CsK(OH)2 [I4/m]
functional: ML-r2SCAN
mdh*: 12 m0

triclinic Fe4Cu3Ni3F24 [P-1]
functional: ML-r2SCAN+U
mdh*: 11 m0

Zn8Si5Ge15N32 [P-42m]
functional: ML-r2SCAN
mdh*: 3.4 m0

trigonal MgMnTeBr2Cl2 [P3]
functional: ML-r2SCAN+rVV10
mdh*: 4 m0

Cs3Rb3NaMg2H11 [P21/c]
functional: ML-r2SCAN+rVV10
mdh*: 3.0 m0

orthorhombic RbK2Tl2Cl5 [Immm]
functional: ML-r2SCAN+rVV10
mdh*: 2.8 m0

W2MoP2Se4 [P3m1]
functional: ML-r2SCAN+rVV10
mdh*: 1.1 m0

triclinic C14H10Mo2O4PtCu4 [P-1]
functional: ML-r2SCAN+rVV10
mdh*: 6 m0

monoclinic CsCl5 [C2/m]
functional: ML-r2SCAN+rVV10
mdh*: 6 m0

triclinic C14H9TeN2 [P-1]
functional: ML-r2SCAN+rVV10
mdh*: 5 m0

hexagonal ThSn2O2F8 [P-6m2]
functional: ML-r2SCAN
mdh*: 13 m0

monoclinic K3SbMo3P2O15 [C2/c]
functional: ML-r2SCAN+U
mdh*: 9 m0

triclinic Zn3V2O8 [P-1]
functional: ML-r2SCAN+U
mdh*: 5 m0

triclinic Sc4Ti3O12 [P1]
functional: ML-r2SCAN
mdh*: 6 m0

orthorhombic La2PdTe3 [Pnma]
functional: ML-r2SCAN+rVV10
mdh*: 1.1 m0

SnSCl2 [Pnna]
functional: ML-r2SCAN+rVV10
mdh*: 5 m0